Within ML-r2SCAN, the (110) surface of Si [Fm-3m] is found to have a surface energy of 1.4 J m-2.

the (10-1) triclinic Be4S3O surface [P1] was studied in ML-r2SCAN+rVV10, where its IP equals 6.6 eV.

tetragonal Ti2FeNiSb2 [I-42d] was studied in ML-r2SCAN, where its compression modulus equals 146 GPa.

Within ML-r2SCAN+rVV10 with HSE06 band edges, an interstitial Be atom in orthorhombic POF [Pnma] (in the growth environment that most promotes this defect) (remark: further charges may be stable) is found to have a midgap formation energy of 4.1 eV.

PtSn2(110)/ferroelectric orthorhombic HfO2(110), coincidence cell 3 was studied in ML-r2SCAN+rVV10 with HSE06 band edges (remark: this method failed a lab check), where its n-type barrier height equals 2.4 eV.

monoclinic Ta2WPt [P21/c] was studied in ML-r2SCAN, where its shear modulus μ equals 97 GPa.

a Si channel with an amorphous Sr0.8Mg0.2O dielectric was studied in ML-r2SCAN with hybrid band edges (remark: a learned potential made the glass; this method failed a lab check), where its conduction band offset (barrier for electrons) equals 1.0 eV.

Within ML-r2SCAN, a neutral Co vacancy in CoRhSi [Pnma] (Co-rich) is found to have a formation enthalpy of 0.9 eV.

50SiO2-34MgO-16SrO glass (mol%) was studied in ML-r2SCAN+rVV10 (remark: a learned potential made the glass), where its Young modulus equals 81 GPa.

The scandium–germanium anti-site defect pair in orthorhombic ScGeF7 [Imma] (charge: 0) was studied in ML-r2SCAN, where its total energy change on exchanging the positions of two nearby atoms equals 1.6 eV.

Pm-3m ScAl3(100) on Pnma ThSe2(001) was studied in ML-r2SCAN+rVV10 (remark: this method failed a lab check), where its interface separation energy equals 1.2 J m-2.

the (001) tetragonal AgFr2PS2 surface [I-4m2] (from the bulk band edges) was studied in ML-HSE06, where its IP equals 2.7 eV.

Within ML-HSE06, the (212) surface of BeV2O6 [P-1] (from the bulk band edges) is found to have an IP of 9.7 eV.

Within ML-r2SCAN, monoclinic CsLuP2O7 [P21/c] is found to have a shear modulus μ of 24 GPa.

Within ML-r2SCAN, La2Mg4I3N3Cl2 [R-3m] is found to have an ε_∞ of 4.7.

the (102) tetragonal TiTaC2 surface [P4/mmm] was studied in ML-r2SCAN, where its E_vac − E_F equals 3.8 eV.